Lu on amorphous HfSiO4 | ML-r²SCAN (remark: a learned potential made the glass; this method failed a lab check) | effective work function 3.7 eV
La<sub>4</sub>GaSr(012) (Pmma) | ML-r²SCAN | surface energy γ 0.7 J/m²